Estimates, from a fitted model

Columns: ML-estimated Young modulus [GPa]; ML-estimated melting point [K]; ML-estimated bulk modulus K [GPa]; ML-estimated total thermal conductivity [W/(m K)]; ML-estimated Debye temperature [K]
Ga2Nb2Ta13Hf2C15 = 380, 2796, 257, 14, 466
Ni9FeLa2 = 150, 1532, 135, 23, 344
TiSbPt0.96Ni0.04 = 130, 1623, 138, 3.3, 264
Ba4SbPO = 54, 1504, 38.8, 0.76, 193
ordered TaAl0.5In0.5 = 190, 1834, 163, 22, 287
Ti0.87V0.13C = 470, 2966, 247, 30, 911
SCoCl3O2 = 26, 543, 17.9, 1.7, 221
LiEuF4 = 90, 1202, 73, 3.5, 357